Machine-learning estimates, not calculations

WS2 [P63/mmc], La on interstitial sites in charge state +1, bulk 2H by surrogate r2SCAN → kinetic barrier to long-range diffusion 1.51 eV
rock-salt MgO, N_O-F_i complex by ML-estimated HSE06 (remark: shallow levels aren't counted) → position of the 0/-1 level above the VBM 2.4 eV
α-quartz SiO2, nearest-neighbour pair of interstitial Na and a single N interstitial by ML-predicted HSE06 → complex binding energy for total charge 0 1.76 eV
GaN [P63mc], interstitial silver diffusion, wurtzite, charge +1 by surrogate r2SCAN → kinetic barrier to long-range diffusion 0.8 eV
alpha-Al2O3 [R-3c], Be_Al-Y_Al complex by surrogate HSE06 (remark: shallow levels aren't counted) → thermodynamic charge transition level (0/-1) from the valence band 1.42 eV
beta-Ga2O3, extra, interstitial Co atom next to interstitial H by surrogate HSE06 (remark: shallow levels aren't counted) → energy of the +3/+2 transition above the valence band top 2.08 eV
cuprite Cu2O, In_i with charge +1 by surrogate HSE06 → migration energy 0.42 eV
monoclinic HfO2, Fe on Hf's site next to Si on O's site by estimated HSE06 → charge-conserving binding energy for Fe_Hf(-1) + Si_O(0) → Fe_Hf–Si_O(-1) 1.66 eV
diamond, Si on C's site next to interstitial Fe by surrogate HSE06 → binding energy (positive if they attract) (Si_C(0) + Fe_i(0) → Si_C–Fe_i(0)) 0.38 eV
2H-AlN, substitutional Ga on the Al sublattice next to a Ta_Al substitution by ML-predicted HSE06 (remark: shallow levels aren't counted) → +2/+1 level relative to the VBM 3.56 eV
hafnon, HfSiO4, strontium in place of one hafnium atom next to a N_i interstitial by ML-predicted HSE06 (remark: shallow levels aren't counted) → charge transition level (+3/+2) below the conduction band minimum 7.09 eV
InGaZnO4 [P2/m], La_Zn-Zn_Ga pair, an ordered alloy by surrogate HSE06 → neutral binding energy 2.82 eV
zinc-blende GaAs [F-43m], complex of substitutional Ti on the Ga sublattice and a Co_i interstitial by ML-estimated HSE06 (remark: shallow levels aren't counted) → +1/0 ionization level above the VBM 1.34 eV
4H-SiC [#186], pair made of vanadium in an interstitial position and a boron dopant on a carbon site by ML-estimated HSE → E_bind (positive if bound) for neutral pair from neutral constituents 2.86 eV
monoclinic ZrO2 [P21/c], complex of Te in place of one O atom and interstitial Ni by estimated HSE06 (remark: shallow levels aren't counted) → +4/+2 level, VBM-referenced 1.48 eV
CdTe [F-43m], hafnium migration by the interstitial mechanism, zinc-blende, charge 0 by surrogate r2SCAN → rate-limiting migration barrier 1.08 eV